1. F5Ga3 (space group I4/mcm, no. 140): ML-DFT (r2SCAN) shear modulus of elasticity 17.7 GPa
2. Pt(001) on ZnTiO3(10−14) (ilmenite structure): ML-r²SCAN+rVV10 with HSE06 band edges electron injection barrier 2.00 eV
3. GeTe(100) [Fm-3m]/Cu2SnS3(010) [Cc] heterojunction: ML-r²SCAN+rVV10 with HSE06 band edges ΔEv (GeTe relative to Cu2SnS3) 0.62 eV
4. BaPtAs2(010) surface (space group Cmcm, no. 63): ML-r²SCAN+rVV10 γ_surf 0.81 J/m^2
5. TiPtSi(100) surface (space group F-43m, no. 216), from the bulk band edges: ML-hybrid DFT (HSE06) ionization energy 5.09 eV
6. EuSi2/Si(001) Schottky contact, with W segregation: ML-DFT (r2SCAN) interfacial energy γ 1.31 J/m^2
7. MnAs3(PO4)6 (space group P1, no. 1): ML-r²SCAN+U and HSE06 static k value 7.1
8. BaBiVO5 (space group I-4m2, no. 119): ML-DFT (r2SCAN) r2SCAN high-frequency relative permittivity 4.30
9. film of BaMoO3(100) [Pm-3m] on PbS(100) [Fm-3m], lattice match 3: ML-r²SCAN+rVV10 with HSE06 band edges (remark: this method failed a lab check) electron injection barrier -0.43 eV
10. MgHfPd6 (space group P4/mmm): ML-DFT (r2SCAN) shear modulus of elasticity 60 GPa
11. amorphous Sn57Si22Fe16In5 oxide: ML-DFT (r2SCAN) (remark: a learned potential made the glass) DC dielectric constant 11.9
12. ErBi on β-Ga2O3(100): ML-r²SCAN with HSE06 band edges (remark: this method failed a lab check; 4f levels left out) electron injection barrier 0.12 eV